Estimates for ideal, clean interfaces

At the surrogate r2SCAN+rVV10 level, P63/mmc Er(0001) on P42/mnm TaO2(110) shows a W_sep of 3.3 J/m².
At the surrogate r2SCAN+rVV10 level, Mo₂C(010) deposited on HgIn(011̄2) shows a W_sep of 2.4 J/m².
At the surrogate r2SCAN+rVV10 level, HfN(100) deposited on CdZnTe₂(100) [zincblende (110)] (remark: this method failed a lab check: work of separation) shows a W_sep of 0.9 J/m².
At the surrogate r2SCAN+rVV10 level, Cu₃Al(100) deposited on Ca₄As₂O(101) (remark: this method failed a lab check: work of separation) shows a W_sep of 1.3 J/m².
At the surrogate r2SCAN+rVV10 level, ZrN(100) deposited on Sr₃SnO(100) shows a W_sep of 1.3 J/m².
According to surrogate r2SCAN+rVV10, F-43m GaP(110) on C2/m Zn2V2O7(021) has a W_sep of 0.7 J/m².
According to surrogate r2SCAN+rVV10, Ge(100) deposited on cubic CdS(110) has a W_sep of 1 J/m².
At the surrogate r2SCAN+rVV10 level, Fm-3m TbAs(100) on F-43m CdTe(100) (remark: this method failed a lab check: work of separation) shows a W_sep of 0.6 J/m².
At the surrogate r2SCAN+rVV10 level, P4/nmm PaAs2(001) on I4/mmm Ba4As2O(001) (remark: this method failed a lab check: work of separation) shows a W_sep of 0.6 J/m².
At the surrogate r2SCAN+rVV10 level, SrHBr(001) deposited on BaHfN₂(001) shows a W_sep of 0.4 J/m².
At the surrogate r2SCAN+rVV10 level, YNiBi(100) deposited on TbNiSb(110) shows a W_sep of 2 J/m².
According to surrogate r2SCAN+rVV10, MgO(100) deposited on Li₃N(101̄0) has a W_sep of 0.5 J/m².
At the surrogate r2SCAN+rVV10 level, Im-3m Ta(110) on I4/m Ti5Te4(110) shows a W_sep of 2.2 J/m².
At the surrogate r2SCAN+rVV10 level, TiC(100) deposited on KBr(100) (remark: this method failed a lab check: work of separation) shows a W_sep of 0.3 J/m².
According to surrogate r2SCAN+rVV10, Ta₆S(001) deposited on CaPtO₃(110) (remark: this method failed a lab check: work of separation) has a W_sep of 5.8 J/m².
At the surrogate r2SCAN+rVV10 level, WSi₂(110) deposited on LuMg(100) shows a W_sep of 3.3 J/m².